These calculated values have been blurred a little, so none is exact

formula	system	method	transition level ε(+4/+3) measured from the VBM [eV]
m-hafnium oxide	C(O)-Zr(Hf) complex	approximate HSE06	2.51